Estimates from a network trained on simulations (not simulated directly)

We ran ML-r²SCAN on ZrNi₂Rh (P4/mmm) and found that its reflectance (633 nm) is 59.8 %.